Surrogate-model predictions

ML-predicted r²SCAN+rVV10 run on pyrochlore Bi₂Ir₂O₇(100) grown on α-CdP₂(100) (remark: this method failed a lab check: work of separation) finished: work of separation = 1.4 J/m²
ML-predicted r²SCAN+rVV10 run on AlB2-type YbSi₂(101̄1) grown on monoclinic Pd₅B₂(201) finished: work of separation = 2.8 J/m²
ML-predicted r²SCAN+rVV10 run on hexagonal Nb₂GaC(0001) grown on bcc Na(110) finished: work of separation = 1.5 J/m²
ML-predicted r²SCAN+rVV10 run on Au(111) on MgWO4(−111) (wolframite structure) (remark: this method failed a lab check: a work of adhesion's change between two substrates) finished: work of separation = 0.5 J/m²
ML-predicted r²SCAN+rVV10 run on SiO₂(101) [P4₁2₁2] grown on orthorhombic PbO(100) finished: work of separation = 0.9 J/m²
ML-predicted r²SCAN+rVV10 run on Pm-3m CoAl(110) on Pm-3m SrTl(110) finished: work of separation = 2.1 J/m²
ML-predicted r²SCAN+rVV10 run on I4/mcm Mo5Si3(100) on Pm-3m Ni3Si(100) finished: work of separation = 5.2 J/m²
ML-predicted r²SCAN+rVV10 run on hexagonal Ho(0001) grown on cubic HfRu(110) finished: work of separation = 3.4 J/m²
ML-predicted r²SCAN+rVV10 run on D03 LaMg₃(111) grown on cubic SiC₂N₄(111) (remark: this method failed a lab check: work of separation) finished: work of separation = 1.6 J/m²
ML-predicted r²SCAN+rVV10 run on P-3m1 Sc2C(01-11) on I4/mcm Ta2Ni(110) finished: work of separation = 3.5 J/m²
ML-predicted r²SCAN+rVV10 run on Pm-3m ScRh3(100) on Fd-3m YRh2(110) finished: work of separation = 4.1 J/m²
ML-predicted r²SCAN+rVV10 run on orthorhombic Zr₃AlN(021) grown on cubic La(111) finished: work of separation = 2.7 J/m²
ML-predicted r²SCAN+rVV10 run on cubic MgAu(111) grown on rhombohedral Y₂C(0001) finished: work of separation = 2.4 J/m²
ML-predicted r²SCAN+rVV10 run on MoSi2-type OsAl₂(001) grown on rhombohedral RbLaS₂(0001) finished: work of separation = 0.2 J/m²
ML-predicted r²SCAN+rVV10 run on orthorhombic Ru₅Si₃(010) grown on rhombohedral Sb₂TeSe₂(0001) (remark: this method failed a lab check: work of separation) finished: work of separation = 1.3 J/m²
ML-predicted r²SCAN+rVV10 run on cubic ZnSe(111)B grown on orthorhombic BaH₂(001) finished: work of separation = 1.5 J/m²
ML-predicted r²SCAN+rVV10 run on TaC(110)–Ir(111) interface (remark: this method has passed no lab check, and failed one on pairs that react) finished: work of separation = 5.2 J/m²
ML-predicted r²SCAN+rVV10 run on Im-3m Ta(110) on P63/mmc Hf2S(0001) finished: work of separation = 4.2 J/m²
ML-predicted r²SCAN+rVV10 run on hexagonal WN(101̄2) grown on tetragonal TaO₂(100) finished: work of separation = 2.2 J/m²
ML-predicted r²SCAN+rVV10 run on monoclinic NbTe₂(201̄) grown on tetragonal InGaSb₂(100) [zincblende (110)] (remark: this method failed a lab check: work of separation) finished: work of separation = 0.3 J/m²
ML-predicted r²SCAN+rVV10 run on hexagonal Zn(0001) grown on tetragonal HfO₂(101) (remark: this method failed a lab check: work of separation) finished: work of separation = 0.6 J/m²
ML-predicted r²SCAN+rVV10 run on tetragonal FePt(001) grown on hexagonal Zr₅Al₃C(101̄0) finished: work of separation = 4.6 J/m²
ML-predicted r²SCAN+rVV10 run on α-W(111) grown on cubic CoSi₂(110) finished: work of separation = 4.4 J/m²
ML-predicted r²SCAN+rVV10 run on hexagonal NbAu₂(101̄0) grown on hexagonal LaGa₂(0001) finished: work of separation = 3.5 J/m²